ML estimates for real and hypothetical materials (not first-principles results):

According to ML-r²SCAN, Mg₉₂In₈ metallic glass (remark: a learned potential made the glass) has a static relative permittivity of 13.8.